Surrogate-model predictions

According to surrogate r²SCAN+rVV10, Pm-3n Mo3Ge(111) on R-3m BaNiF6(11-20) (remark: this method failed a lab check: work of separation) has a work of separation of 3.21 J/m².
According to surrogate r²SCAN+rVV10, P-6m2 MoC(10-11) on Pm-3m ThRh3(111) has a work of separation of 3.79 J/m².
According to surrogate r²SCAN+rVV10, Zn₂SnO₄ (100) [spinel (110)]/PbS (110) has a work of separation of 1.34 J/m².
At the surrogate r²SCAN+rVV10 level, TbNiSb (100)/RuAs₂ (101) shows a work of separation of 2.47 J/m².